RhPtAgO₄ [P4₁22] was studied in ML-DFT-r2SCAN, where its electronic dielectric permittivity ε_el (r2SCAN meta-GGA) equals 8.7.